## Rb2AlPu3O12 in R-3m, (01-15) surface
ML-DFT-r2SCAN results
E_surf: 0.51 J m⁻²

## La6CoSn2S14(10-10) in #143
ML-DFT-r2SCAN results
E_surf: 0.63 J m⁻²

## IrSF(21-31) in #166
ML-r2SCAN+rVV10 results
E_surf: 1.00 J m⁻²

## cubic barium sulphate(100)
ML-DFT-r2SCAN results
E_surf: 0.24 J m⁻²

## KTaAs2(201) in #115
ML-r2SCAN+rVV10 results
E_surf: 0.54 J m⁻²

## TiNb2MoC4 in R-3m, (01-12) surface
ML-DFT-r2SCAN results
E_surf: 1.99 J m⁻²

## GaZrTe2(10-12) in #164
ML-DFT-r2SCAN results
E_surf: 0.19 J m⁻²

## Y5Al19P12 in P-62m, (21-30) surface
ML-DFT-r2SCAN results
E_surf: 0.88 J m⁻²